Calculated results with some random noise added

theta-Al2O3, Hf on Al's site next to a vacancy of O
functional: approximate HSE06
binding energy (positive if they attract) (Fermi level at mid-gap): -0.17 eV